Estimates for ideal, clean interfaces

[ML-r2SCAN+rVV10] I4/mcm Nb5Si3(100) on Pna21 MgSiN2(010) (remark: this method failed a lab check: work of separation): work of separation (WoS) = 2.51 J m-2
[ML-r2SCAN+rVV10] ScPt3(110) on an IrO2(100) substrate: work of separation (WoS) = 3.18 J m-2
[ML-r2SCAN+rVV10] ThNi2(0001) on a KI(100) substrate (remark: this method failed a lab check: work of separation): work of separation (WoS) = 0.51 J m-2
[ML-r2SCAN+rVV10] CoSi2(110) on a MgB2(10-11) substrate: work of separation (WoS) = 2.81 J m-2
[ML-r2SCAN+rVV10] Fd-3m HfMo2(111) on I4/mmm MoSi2(101): work of separation (WoS) = 4.55 J m-2
[ML-r2SCAN+rVV10] KLuS2(10-14) on a Cu2HgSiTe4(110) substrate: work of separation (WoS) = 0.51 J m-2
[ML-r2SCAN+rVV10] Cmcm TaB(010) on P63/mmc LiO(10-10) (remark: this method failed a lab check: work of separation): work of separation (WoS) = 5.62 J m-2
[ML-r2SCAN+rVV10] YB12(111) on a rhombohedral InSe(0001) substrate (remark: this method failed a lab check: work of separation): work of separation (WoS) = 0.3 J m-2
[ML-r2SCAN+rVV10] R-3m NaTmS2(10-14) on Fm-3m NaCl(100): work of separation (WoS) = 0.75 J m-2
[ML-r2SCAN+rVV10] Cs(100) on a CuSe2(101) substrate: work of separation (WoS) = 1.41 J m-2
[ML-r2SCAN+rVV10] Hf(0001) on B-ended TaB2(0001) (aluminium diboride structure) (remark: this method has passed no lab check, and failed one on pairs that react): interfacial cleavage energy = 6.7 J m-2
[ML-r2SCAN+rVV10] R-3c Ni3C(01-12) on P-31c Ti6O(0001): work of separation (WoS) = 5.25 J m-2
[ML-r2SCAN+rVV10] Li3P(0001) on a La2O2S(0001) substrate: work of separation (WoS) = 1.36 J m-2
[ML-r2SCAN+rVV10] V2B3(010) on a ThGe(100) substrate: work of separation (WoS) = 4.01 J m-2
[ML-r2SCAN+rVV10] Cmc21 BaZnF4(010) on Fd-3m Ca2Nb2O7(110): work of separation (WoS) = 0.55 J m-2
[ML-r2SCAN+rVV10] Ir(111) on Sc-ended ScB2(11−21) (aluminium diboride structure) (remark: this method has passed no lab check, and failed one on pairs that react): interfacial cleavage energy = 3.45 J m-2
[ML-r2SCAN+rVV10] PrB6(111) on a Cu2SnTe3(121) substrate: work of separation (WoS) = 0.74 J m-2
[ML-r2SCAN+rVV10] Ni3Sn4(001) on a NbRh3(100) substrate: work of separation (WoS) = 3.7 J m-2
[ML-r2SCAN+rVV10] Ba2ZnN2(110) on a cubic CdS(110) substrate: work of separation (WoS) = 0.9 J m-2
[ML-r2SCAN+rVV10] Pnma Ni3B(011) on Fd-3m ZrMo2(110): work of separation (WoS) = 5.71 J m-2
[ML-r2SCAN+rVV10] ZrSi2(010) on a TmAu(110) substrate: work of separation (WoS) = 2.93 J m-2
[ML-r2SCAN+rVV10] Ca(111) coating on BeO(11−20) (wurtzite type) (remark: this method failed a lab check: a work of adhesion's change between two substrates): interfacial cleavage energy = 0.58 J m-2
[ML-r2SCAN+rVV10] Sb2Se3(100) on a SrHfO3(001) substrate: work of separation (WoS) = 0.57 J m-2
[ML-r2SCAN+rVV10] Pt3Ge(211) on a Rh(111) substrate: work of separation (WoS) = 3.77 J m-2
[ML-r2SCAN+rVV10] Pnma Sb2Se3(101) on P63/mmc YSF(10-10): work of separation (WoS) = 0.46 J m-2
[ML-r2SCAN+rVV10] BaS3(100) on an InF3(11-20) substrate: work of separation (WoS) = 1.2 J m-2
[ML-r2SCAN+rVV10] Fm-3m Au(111) on Fm-3m HfO2(110) (remark: this method failed a lab check: work of separation): work of separation (WoS) = 0.95 J m-2
[ML-r2SCAN+rVV10] P6/mmm LaZn5(10-10) on R-3m KSmS2(0001) (remark: this method failed a lab check: work of separation): work of separation (WoS) = 0.38 J m-2
[ML-r2SCAN+rVV10] TiRu(110) on a hexagonal NbN(10-10) substrate: work of separation (WoS) = 3.82 J m-2
[ML-r2SCAN+rVV10] Hf3Ge2(100) on a Th(100) substrate: work of separation (WoS) = 2.98 J m-2
[ML-r2SCAN+rVV10] BaZrN2(001) on a PtGeSe(010) substrate: work of separation (WoS) = 0.74 J m-2
[ML-r2SCAN+rVV10] F-43m SiC(100) on R-3m RbHoSe2(0001): work of separation (WoS) = 0.34 J m-2